These calculated values have been blurred a little, so none is exact

{"compound": "monoclinic HfO2", "system": "defect pair of a Ta substitutional on Hf and a Mg substitutional on Hf", "method": "approximate HSE", "pair binding energy for Mg_Hf′′ + Ta_Hf^{•} → (Mg_Hf-Ta_Hf)′ (energy cost of separating the pair) [eV]": 0.76}
{"compound": "corundum (Al2O3)", "system": "defect pair of a F substitutional on O and a F substitutional on O", "method": "approximate HSE", "pair binding energy for F_O′ + F_O^{•} → (F_O-F_O)^{×} (energy cost of separating the pair) [eV]": 1.11}
{"compound": "AlN", "system": "defect pair of a Ga substitutional on Al and a Ga substitutional on Al", "method": "approximate HSE", "pair binding energy for Ga_Al^{×} + Ga_Al^{×} → (Ga_Al-Ga_Al)^{×} (energy cost of separating the pair) [eV]": -0.35}
{"compound": "GaN", "system": "defect pair of a S substitutional on N and an In substitutional on Ga", "method": "approximate HSE", "pair binding energy for Fermi level in the middle of the gap (energy cost of separating the pair) [eV]": -0.44}
{"compound": "bixbyite In2O3", "space_group": "Ia-3", "system": "C on O's site next to Ge on In's site", "method": "approximate HSE", "remark": "the host may rearrange around C_O–Ge_In(+7); C_O–Ge_In(+7) may not be converged; C_O(+6) may not be converged", "pair binding energy for C_O^{••••••} + Ge_In^{•} → (C_O-Ge_In)^{•••••••} (energy cost of separating the pair) [eV]": -1.78}
{"compound": "HfZrO4", "space_group": "Pc", "system": "F on O's site next to Ga on Hf's site, an ordered alloy", "method": "approximate HSE", "remark": "the host may rearrange around F_O–Ga_Hf(-2)", "pair binding energy for F_O′ + Ga_Hf′ → (F_O-Ga_Hf)′′ (energy cost of separating the pair) [eV]": 0.63}
{"compound": "β-Ga2O3", "system": "defect pair of the H interstitial and a C substitutional on O", "method": "approximate HSE", "pair binding energy for neutral defects (energy cost of separating the pair) [eV]": 1.48}
{"compound": "alpha-quartz SiO2", "space_group": "P3221, No. 154", "system": "defect pair of the Cu interstitial and a C substitutional on Si", "method": "approximate HSE", "remark": "C_Si–Cu_i can rearrange into a lower defect", "pair binding energy for C_Si^{×} + Cu_i^{•} → (C_Si-Cu_i)^{•} (energy cost of separating the pair) [eV]": 0.57}